Estimates from a network trained on simulations for possibly hypothetical materials

Formula	Symmetry	System	Theory	Result
Cu3Au3Zn2	Immm	(112) surface	an ML model of the study of adsorption in HSE06+D4 (starting from r2SCAN's structures)	H* adsorption energy ΔE_ads (hybrid DFT, HSE06+D4) -0.19 eV
Ag2MgGeS3Se	Cm	(010) surface	an ML model of the study of adsorption in HSE06 (starting from r2SCAN+rVV10's structures)	O adsorption energy (HSE06) 1.33 eV
cubic BaGePt	P2₁3	(100) face	an ML model of the study of adsorption in HSE06 (starting from r2SCAN's structures)	CO adsorption energy (HSE06) -1.28 eV
tetragonal BiThZr	I4/mmm	(001) face	ML-RPBE	adsorption energy of atomic oxygen at the GGA-RPBE level -1.86 eV
tetragonal Ag₆PdRh₇Te	P4mm	(001) face	ML-RPBE	adsorption energy of atomic hydrogen at the GGA-RPBE level 0.09 eV
V2ZnCrB2C2	P2/m	(106) surface	ML-RPBE	adsorption energy of atomic hydrogen at the GGA-RPBE level -0.45 eV
tetragonal As₃Fe₄	I4/mmm	(001) face	an ML model of the study of adsorption in HSE06 (starting from r2SCAN's structures)	CO adsorption energy (HSE06) -0.63 eV
trigonal Ag₂In₄Sn₂Y₃	P3̄m1	(101̄2) face	ML-RPBE	adsorption energy of atomic nitrogen at the GGA-RPBE level -0.72 eV
rhombohedral Ge₇Rh₈Sc₇ZnZr	R3m	(011̄2) face	ML-RPBE	RPBE adsorption energy of OH -1.65 eV
tetragonal HfHg₃Mo₈Pt₂₄	I4/mmm	(301) face	ML-BEEF-vdW, on RPBE's structures	OOH adsorption energy (BEEF-vdW) 2.88 eV
cubic Hf₃Os₃Ti₅V₁₂W	F4̄3m	(110) face	ML-RPBE	RPBE adsorption energy of OH -2.17 eV
cubic N₈NbTi₇	Fm3̄m	(100) face	ML-RPBE	adsorption energy of atomic hydrogen at the GGA-RPBE level 0.05 eV
La2CoZnC	P4/mmm	(110) surface	an ML model of the study of adsorption in HSE06 (starting from r2SCAN's structures)	H adsorption energy (HSE06) -0.76 eV
Cs2Au2Ag	R-3m	(0001) surface	an ML model of the study of adsorption in HSE06+D4 (starting from r2SCAN's structures)	H* adsorption energy ΔE_ads (hybrid DFT, HSE06+D4) 0.00 eV
rhombohedral CaMoO₂	R3̄m	(101̄4) face	ML-RPBE	RPBE adsorption energy of CO -1.03 eV
monoclinic Ba₂CaTe₄Y	P2/m	(010) face	an ML model of the study of adsorption in HSE06 (starting from r2SCAN's structures)	S adsorption energy (HSE06) -1.34 eV
triclinic Ga₂Ni₄O₁₂RhRu	P1	(011̄) face	ML-RPBE	adsorption energy of atomic oxygen at the GGA-RPBE level 1.84 eV
monoclinic Ir₅Mo₂PtRh₂	C2/m	(131) face	ML-RPBE	adsorption energy of atomic oxygen at the GGA-RPBE level -0.13 eV
tetragonal CaPt₄Si₂	P4₂/mnm	(100) face	ML-RPBE	adsorption energy of atomic sulfur at the GGA-RPBE level -1.56 eV
tetragonal CrCu₃	I4/mmm	(112) face	ML-RPBE	adsorption energy of atomic hydrogen at the GGA-RPBE level -0.29 eV
monoclinic In₂S₂Se	Cm	(101̄) face	an ML model of the study of adsorption in HSE06 (starting from r2SCAN's structures)	S adsorption energy (HSE06) 0.55 eV
cubic BiInZn₂	Fm3̄m	(111) face	ML-DFT (r2SCAN)	r²SCAN ΔE_ads(H) 0.31 eV
monoclinic B₃Ni₅	C2/c	(310) face	ML-RPBE	RPBE adsorption energy of OH -0.51 eV
orthorhombic Hf₂Mg₃Sc	Imm2	(001) face	an ML model of the study of adsorption in HSE06 (starting from r2SCAN's structures)	F adsorption energy (HSE06) -2.48 eV